Machine-learning estimates for real and hypothetical materials (not simulated directly):

ML-DFT-HSE06 gives LiCa<sub>2</sub>Rh<sub>3</sub>S<sub>3</sub>Cl<sub>8</sub> [P4/nmm] a predicted band gap of 1.83 eV. ML-r²SCAN+rVV10 gives amorphous Ge<sub>13</sub>S<sub>32</sub>Sb<sub>23</sub>Te<sub>32</sub> (remark: a learned potential made the glass) a Young's modulus of 19.5 GPa. ML-DFT-r2SCAN gives Y<sub>3</sub>Co<sub>6</sub>Si<sub>6</sub>Sn<sub>2</sub>Pd<sub>2</sub> [Cm] a plasma frequency of 3.24 eV. ML-DFT-r2SCAN gives the (100) LaSc<sub>12</sub> surface [I4/mmm] a surface energy of 1.14 J/m2. ML-DFT-r2SCAN predicts that Ba<sub>2</sub>Zn<sub>3</sub>SnGe<sub>4</sub> [P-4m2] has a plasma frequency of 4.96 eV. ML-r²SCAN+rVV10 gives TiVO<sub>4</sub>(NO<sub>3</sub>) [Pmmn] a hole mass of 3.6 m_e. ML-DFT-r2SCAN gives YLa<sub>4</sub>Pt<sub>4</sub> [I4/m] a shear modulus of 19.9 GPa. ML-DFT-r2SCAN gives Al5As3S3 [Cm] a bulk modulus of 54 GPa. ML-DFT-r2SCAN predicts that the a-SiO<sub>2</sub>–VZn interface (remark: a learned potential made the glass) has a unrelaxed work of separation of 0.42 J/m². ML-r²SCAN with HSE06 band edges gives a chlorine atom occupying an oxygen lattice site in BaW<sub>2</sub>TeO<sub>9</sub> [P2<sub>1</sub>] (remark: further charges may be stable) a transition level above valence band (0/-1) of 4.08 eV. ML-DFT-HSE06 predicts that Sr<sub>4</sub>AsS<sub>2</sub> [P2<sub>1</sub>] has a predicted band gap of 0.34 eV. ML-DFT-r2SCAN gives Sm<sub>3</sub>Hf<sub>2</sub>Sc<sub>4</sub>Zn<sub>16</sub>Ag<sub>9</sub> [P3m1] a shear modulus of 38.2 GPa. ML-DFT-HSE06 predicts that Ca<sub>2</sub>SnPF<sub>3</sub> [P6<sub>3</sub>mc] has a predicted band gap of 1.71 eV. ML-DFT-r2SCAN gives Sr<sub>2</sub>Ir<sub>3</sub>PdGe<sub>4</sub> [P-4m2] a bulk modulus of 125 GPa. ML-DFT-r2SCAN gives Rb<sub>3</sub>YBiSb [Pmmm] a bulk modulus of 14.2 GPa. ML-r²SCAN+rVV10 with HSE06 band edges predicts that monolayer WSSe (Se side down) on Ag(111) (remark: this method failed a lab check) has an electron barrier of 0.70 eV. ML-DFT-r2SCAN gives Sr<sub>4</sub>SiAs [P4/mmm] a bulk modulus of 31.3 GPa. ML-r²SCAN+rVV10 with HSE06 band edges gives C on Sb's site in Ba2AgSb [Fm-3m] (remark: further charges may be stable) a transition level above valence band (+1/0) of 0.13 eV. ML-DFT-r2SCAN gives amorphous W<sub>0.53</sub>Si<sub>0.38</sub>Al<sub>0.09</sub>O<sub>2.485</sub> (remark: a learned potential made the glass) a static dielectric constant of 6.58. ML-DFT-r2SCAN predicts that the (102) Zr<sub>2</sub>Mn<sub>12</sub>Nb<sub>15</sub>AlMo<sub>4</sub> surface [P2<sub>1</sub>/m] has a surface energy of 2.42 J/m2. ML-DFT-r2SCAN predicts that a neutral indium vacancy defect in La<sub>4</sub>Y<sub>3</sub>In<sub>4</sub> [Immm] (In-rich) has a formation energy of 2.28 eV. ML-DFT-r2SCAN gives PtNi<sub>4</sub>Mg<sub>11</sub> [R-3m] a shear modulus of 36.2 GPa. ML-DFT-r2SCAN gives amorphous Zr74Cu26 (remark: a learned potential made the glass) a formation energy of 0.03 eV/atom. ML-DFT-r2SCAN predicts that ScTiV4Co3Ru [P1] has a formation energy of -0.22 eV/atom. ML-r²SCAN with HSE06's shift gives amorphous Ge<sub>12</sub>Si<sub>27</sub>Sn<sub>22</sub>Te<sub>39</sub> (remark: a learned potential made the glass; this method failed a lab check) a predicted Tauc gap of 0.51 eV. ML-DFT-r2SCAN predicts that a neutral iridium vacancy defect in MgAl<sub>10</sub>Re<sub>2</sub>Ni<sub>2</sub>Ir<sub>7</sub> [Cmmm] (Ir-rich) has a formation energy of 1.11 eV. ML-r²SCAN+rVV10 gives CaCO<sub>3</sub>·6H<sub>2</sub>O [C2/c] a formation energy of -1.35 eV/atom. ML-HSE06 with spin-orbit coupling where it matters, over all directions gives Zn2HfO4 [Pnma] an electron effective mass of 0.40 m_e. ML-DFT-HSE06 predicts that RbAg<sub>2</sub>BeTe<sub>2</sub> [C2/m] has a predicted band gap of 0.97 eV. ML-r²SCAN+rVV10 gives Pm-3m LaAlO3(110) on Pn-3m SiC2N4(110) (remark: this method failed a lab check) a work of separation of 0.95 J/m². ML-r²SCAN+rVV10 gives the CuAu (101)–PdCoO<sub>2</sub> (01−12) interface (remark: this method failed a lab check) a work of separation of 1.74 J/m². ML-DFT-r2SCAN gives the a-SiO<sub>2</sub>–Al<sub>3</sub>Os interface (remark: a learned potential made the glass) a unrelaxed work of separation of 0.93 J/m².